Surrogate-model predictions (not calculations).

ML-r2SCAN+rVV10 with HSE06 band edges gives Gd on Sr's site in Sr2AlGeP [P21/m] (in the growth that favours it most) (remark: further charges may be stable) a formation energy with Fermi level at valence band top (charge +1) of 0.1 eV.